Output of a DFT surrogate for possibly hypothetical materials (not simulated directly).

Calculations on Ba2MnCl6 in I4/mmm with ML-r2SCAN and HSE06 yield an electronic permittivity of 3.19.
Calculations on the (100) facet of Mn2CrGa in Fm-3m, no. 225 with ML-r²SCAN yield a work function of 3.85 eV.
Calculations on the (10-11) facet of KPrS2 in R-3m, no. 166 (from the bulk band edges) with ML-HSE (remark: 4f levels left out) yield an ionization potential of 5.22 eV.
Calculations on amorphous Si-B-Al-O-N (cation ratio Si:B:Al = 48:39:13, N/(N+O) = 0.28) with ML-r2SCAN with HSE06's shift (remark: a learned potential made the glass; this method failed a lab check) yield a predicted Tauc gap of 5.59 eV.
Calculations on amorphous Sb27Ge15Te48Se10 with ML-r2SCAN+rVV10 (remark: a learned potential made the glass) yield a formation energy of 0.00 eV/atom.
With ML-DD-RSH-CAM, we obtain for an oxygen vacancy in Bi2HfO4S in P4/mmm, no. 123 (remark: further charges may be stable) a transition level above valence band (+1/0) of 1.78 eV.
With ML-r²SCAN, we obtain for the (103) facet of Sr2NiTaS6 in I4/m, no. 87 a surface energy of 0.44 J/m².
Calculations on Ge on P's site in BaP10 in Cmc21 (in the growth that favours it most) with ML-r2SCAN with HSE06 band edges (remark: further charges may be stable) yield a formation energy with Fermi level in mid gap of 0.79 eV.